At the ML-HSE06 level, AlCaLiF6 (P-31c, no. 163) shows an estimated lowest direct bandgap of 9.5 eV. According to ML-r²SCAN+U, SnFe2Na2GeO8 (Pc, no. 7) has an estimated lowest direct bandgap of 2.8 eV. According to ML-HSE06, Ca2TbHoAg2Se3S3 (P3m1) (remark: 4f levels left out) has an estimated lowest direct bandgap of 2.8 eV. At the ML-r2SCAN level, Ag2ScCs3F10 (P2_1/c, no. 14) shows an estimated lowest direct bandgap of 0.8 eV. According to ML-HSE06, Na4Li2O10Te2 (I4/mmm, no. 139) has an estimated lowest direct bandgap of 2.7 eV. At the ML-HSE06 level, TaYSr2O6 (I4/m, no. 87) shows an estimated lowest direct bandgap of 5.5 eV. According to ML-r2SCAN, CdTiZrSr3O8 (P-3m1, no. 164) has an estimated lowest direct bandgap of 3.3 eV. According to ML-r2SCAN, RbCF5 (C2, no. 5) has an estimated lowest direct bandgap of 7.8 eV. According to ML-r²SCAN+rVV10, AuMn3TlTe4 (Ima2, no. 46) has an estimated lowest direct bandgap of 1.4 eV. At the ML-r²SCAN+U level, MnNdLiO3 (Cmcm, no. 63) (remark: 4f levels left out) shows an estimated lowest direct bandgap of 2.2 eV. At the ML-HSE06 level, C3H4N3OLiS3 (P-1) shows an estimated lowest direct bandgap of 3.4 eV. According to ML-HSE06, Ba6TeSe3S2 (Pm, no. 6) has an estimated lowest direct bandgap of 2.6 eV. At the ML-r2SCAN level, SrBeBiH (P63mc) shows an estimated lowest direct bandgap of 2.1 eV. At the ML-HSE06 level, CdClF (P2_1/m, no. 11) shows an estimated lowest direct bandgap of 4.5 eV. At the ML-HSE06 level, Sr4SnAs2PbCl6 (R3m) shows an estimated lowest direct bandgap of 1.4 eV. At the ML-HSE06 level, MgGa4O7 (P-421c) shows an estimated lowest direct bandgap of 4.2 eV. At the ML-r²SCAN+U+rVV10 level, FeAg4Cl6F (F-43m, no. 216) shows an estimated lowest direct bandgap of 1.2 eV. At the ML-r²SCAN+U+rVV10 level, VMgCl4 (P2/m, no. 10) shows an estimated lowest direct bandgap of 3.4 eV. At the ML-r²SCAN+U level, Bi3Zn4As3O17 (P-1, no. 2) shows an estimated lowest direct bandgap of 3.2 eV. According to ML-r²SCAN+rVV10, Cu2LiRbCl4 (P1, no. 1) has an estimated lowest direct bandgap of 2.6 eV. At the ML-r²SCAN+U level, LiRb2SrF8 (P2/m, no. 10) shows an estimated lowest direct bandgap of 1.6 eV. According to ML-r2SCAN, Bi4Li5Na15Br24F8 (C2/m, no. 12) has an estimated lowest direct bandgap of 3.6 eV. According to ML-r2SCAN, BaCaSnP6PdO20 (C2/m, no. 12) has an estimated lowest direct bandgap of 2.0 eV. According to ML-HSE06, ScNaCs2F6 (Fm-3m, no. 225) has an estimated lowest direct bandgap of 9.3 eV. According to ML-r²SCAN+rVV10, C12H8Ag2FeN8 (C2/c) has an estimated lowest direct bandgap of 2.0 eV. According to ML-r²SCAN+U, NiAu2GeO4 (P2/m) has an estimated lowest direct bandgap of 0.8 eV. At the ML-HSE06+D3 level, Ca6Sb3As (P3m1, no. 156) shows an estimated lowest direct bandgap of 1.6 eV. At the ML-r²SCAN+U+rVV10 level, Fr2LiCrBiCl8 (Pbcm) shows an estimated lowest direct bandgap of 1.6 eV. According to ML-HSE06, AlB4P4N (Pmm2, no. 25) has an estimated lowest direct bandgap of 1.7 eV. At the ML-HSE06 level, BaRa2K2O4 (R-3m, no. 166) shows an estimated lowest direct bandgap of 3.2 eV. According to ML-HSE06, HgBeInF4 (P21/m) has an estimated lowest direct bandgap of 1.1 eV. According to ML-HSE06, BaGd2Te4 (I-42d) has an estimated lowest direct bandgap of 1.7 eV.